These calculated values have been blurred a little, so none is exact.

The approximate DFT (r2SCAN) result for the binding energy of the solute-vacancy pair (positive when bound) of the Ga–vacancy pair moving on the Cu sublattice in Cu (Fm-3m, fcc) is 0.2 eV.
For the Zn–vacancy pair moving on the Rh sublattice in Rh (Fm-3m, fcc), approximate DFT (r2SCAN) gives the binding energy of the solute-vacancy pair (positive when bound) as 0.06 eV.
Entry for the W–vacancy pair moving on the Ni sublattice in Ni (Fm-3m, fcc): approximate DFT (r2SCAN) binding energy of the solute-vacancy pair (positive when bound) = about 0.02 eV.
The approximate DFT (r2SCAN) data give the binding energy of the solute-vacancy pair (positive when bound) for the Ti–vacancy pair moving on the Ru sublattice in Ru (P63/mmc, hcp) as about 0.15 eV.
In approximate DFT (r2SCAN), the binding energy of the solute-vacancy pair (positive when bound) associated with the Ti–vacancy pair moving on the Nb sublattice in Nb (Im-3m, bcc) is about 0.13 eV.
For the Si–vacancy pair moving on the Ti sublattice in Ti (P63/mmc, hcp), we find the approximate DFT (r2SCAN) binding energy of the solute-vacancy pair (positive when bound) to be 0.1 eV.
Result for the Pt–vacancy pair moving on the Ti sublattice in Ti (P63/mmc, hcp), approximate DFT (r2SCAN) level, binding energy of the solute-vacancy pair (positive when bound): 0.2 eV.
The approximate DFT (r2SCAN) number for the binding energy of the solute-vacancy pair (positive when bound) of the Cr–vacancy pair moving on the W sublattice in W (Im-3m, bcc) (remark: The final single points moved r2SCAN's barrier by +0.25 eV, so it depends on the k-points, or on which electronic state a run finds) is about 0.0 eV.
Approximate DFT (r2SCAN) binding energy of the solute-vacancy pair (positive when bound) for Ga migration by the vacancy mechanism in Ag (Fm-3m, fcc, on Ag's site, paired with a vacancy of Ag): about 0.0 eV.
Based on approximate DFT (r2SCAN), the binding energy of the solute-vacancy pair (positive when bound) for the Nb–vacancy pair moving on the Al sublattice in Al (Fm-3m, fcc) is estimated at about 0.21 eV.
The predicted binding energy of the solute-vacancy pair (positive when bound) for the Mn–vacancy pair moving on the Ti sublattice in Ti (P63/mmc, hcp), using approximate DFT (r2SCAN), is about 0.04 eV.
Modelling the Ta–vacancy pair moving on the Ru sublattice in Ru (P63/mmc, hcp) with approximate DFT (r2SCAN), one finds that the binding energy of the solute-vacancy pair (positive when bound) is about 0.20 eV.
Approximate DFT (r2SCAN) | W migration by the vacancy mechanism in Nb (Im-3m, bcc, on Nb's site, paired with a vacancy of Nb) | binding energy of the solute-vacancy pair (positive when bound) | about 0.09 eV
With approximate DFT (r2SCAN), the binding energy of the solute-vacancy pair (positive when bound) for the Co–vacancy pair moving on the Ni sublattice in Ni (Fm-3m, fcc) is about 0.02 eV.
If approximate DFT (r2SCAN) is used for the Al–vacancy pair moving on the Rh sublattice in Rh (Fm-3m, fcc), the resulting binding energy of the solute-vacancy pair (positive when bound) is 0.00 eV.
Within the approximate DFT (r2SCAN) approximation, the binding energy of the solute-vacancy pair (positive when bound) for the Si–vacancy pair moving on the Au sublattice in Au (Fm-3m, fcc) takes the value about 0.37 eV.
